Estimates, from a fitted model

Columns: ML-estimated bulk modulus [GPa]; ML-estimated volume per atom V₀ [Å^3]; ML-estimated room-temperature thermal conductivity [W/(cm K)]
Sn3Co = 89 20.8 0.142
Fe0.25Co0.75F3 = 29.1 12.64 0.0336
Tm0.66Yb0.34HSO5 = 73 11.33 0.0295
AsZn4 = 55 19.73 0.143
CoPt8 = 272 14.61 0.481
CeGa0.1Al3.9Ni = 93 17.98 0.133
HgN2 = 25.9 20.1 0.0276
Tm4MnCuSn4O16 = 164 12.52 0.0303
Nd3Al0.92Ga0.08O6 = 138 14.63 0.0254
PbC2O2 = 38.9 14.62 0.0227
BaCo0.24Ni1.76As2 = 68 20.0 0.123
orthorhombic CsAlGeO4 (Pna21) = 42.9 17.19 0.0230
rhombohedral Te8Mo6Si (R-3) = 43.0 24.8 0.0171
SrLi2Mg2Si2 = 44.5 21.2 0.0225
GaP12Ru4 = 169 15.05 0.088
LaMoO2.69N0.31 = 161 12.98 0.0315